A fitted model's guesses:

formula & space group & system & theory & remark & ionization energy [eV] \\
\hline
Sn$_7$Sr$_{16}$GeO$_{32}$(20$\bar{1}$) surface & C2/m, monoclinic & - & ML-DFT-r2SCAN & - & 4.3 \\
Hf$_3$Mn$_2$S$_8$(111) surface & C2/m, monoclinic & - & ML-r2SCAN+rVV10 & - & 5.7 \\
GeTeO5 & C2/c & (100) surface & ML-DFT-r2SCAN & - & 8.3 \\
Mo$_2$Ta$_2$Zr$_3$O$_{14}$(11$\bar{1}$) surface & P2$_1$/c, monoclinic & - & ML-r2SCAN+rVV10 & - & 5.0 \\
Au$_2$Ba$_5$O$_8$(112) surface & I4/mmm, tetragonal & - & ML-r2SCAN+rVV10 & - & 3.4 \\
SnSe$_2$ (stannic selenide) & P2$_1$/c, monoclinic & (100) surface & ML-r2SCAN+rVV10 & - & 6.2 \\
V$_2$HfCaO$_8$(100) surface & I$\bar{4}$, tetragonal & - & ML-DFT-r2SCAN & - & 7.7 \\
Ni$_2$Hf$_3$O$_8$(001) surface & Cmcm, orthorhombic & - & ML-DFT-r2SCAN & - & 5.7 \\
Bi$_3$PSe$_3$(100) surface & P2$_1$/m, monoclinic & - & ML-DFT-r2SCAN & - & 5.1 \\
ZrTlF$_7$(001) surface & P2$_1$/c, monoclinic & - & ML-DFT-PBEsol & - & 10.0 \\
W$_4$NiS$_8$(01$\bar{1}$8) surface & R3m, rhombohedral & - & ML-r2SCAN+rVV10 & - & 5.1 \\
GdNbO$_4$ (gadolinium orthoniobate) & I4$_1$/amd, tetragonal & (001) surface & ML-DFT-r2SCAN & - & 7.6 \\
Rb$_3$HSe$_2$O$_8$ (TRHSe) & C2/c, monoclinic & (130) surface & ML-DFT-r2SCAN & - & 6.4 \\
Pr$_2$Si$_2$O$_7$ (praseodymium pyrosilicate) & Fd$\bar{3}$m, cubic & (110) surface & ML-DFT-r2SCAN & 4f levels left out & 5.1 \\
Ga$_7$AlSi$_2$Te$_6$As$_4$(11$\bar{2}$0) surface & P6$_3$mc, hexagonal & - & ML-r2SCAN+rVV10 & - & 5.2 \\
C$_8$H$_{14}$N$_6$S$_2$Zn(001) surface & P$\bar{1}$, triclinic & - & ML-r2SCAN+rVV10 & - & 5.7 \\
ScIn(AsO4)2 & I-4m2 & (001) surface & ML-r2SCAN+U+rVV10 & - & 8.1 \\
HfMgY$_2$O$_6$(010) surface & P2$_1$/c, monoclinic & - & ML-r2SCAN+U & - & 6.3 \\
Sb$_2$HgS$_4$(001) surface & C2/m, monoclinic & - & ML-DFT-r2SCAN & - & 5.8 \\
Zn$_3$LaAs$_3$(10$\bar{1}$0) surface & P6$_3$mc, hexagonal & - & ML-DFT-r2SCAN & - & 4.4 \\
HfHgSe$_3$(101) surface & Pnma, orthorhombic & - & ML-r2SCAN+rVV10 & - & 5.6 \\
Cr$_3$Mn$_5$O$_{16}$(20$\bar{1}$) surface & Cm, monoclinic & - & ML-r2SCAN+U+rVV10 & - & 7.0 \\
TeO2 & I-42d & (101) surface & ML-r2SCAN+rVV10 & - & 6.2 \\
NbBiRa$_2$O$_6$(11$\bar{2}$3) surface & R$\bar{3}$, rhombohedral & - & ML-DFT-r2SCAN & - & 4.8 \\
In$_2$BeS$_4$(102) surface & I$\bar{4}$2m, tetragonal & - & ML-DFT-r2SCAN & - & 6.5 \\
Na$_3$GeSe$_3$(001) surface & P2$_1$/c, monoclinic & - & ML-DFT-r2SCAN & - & 4.5 \\
Pb$_2$Tl$_2$Ge$_2$O$_7$(10$\bar{1}$0) surface & P$\bar{3}$, trigonal & - & ML-r2SCAN+rVV10 & - & 5.5 \\
Sr$_3$B$_2$Te$_6$(0001) surface & R$\bar{3}$c, rhombohedral & - & ML-DFT-r2SCAN & - & 5.3 \\
Be3Ag3As2PO12 & P1 & (010) surface & ML-r2SCAN+U+rVV10 & - & 6.4 \\
MgPtO3 & R-3 & (10-11) surface & ML-r2SCAN+rVV10 & - & 5.9 \\
InScBa$_2$O$_5$(233) surface & Ima2, orthorhombic & - & ML-DFT-r2SCAN & - & 4.5 \\
B2SeS & P-3m1 & (01-11) surface & ML-DFT-r2SCAN & - & 5.5 \\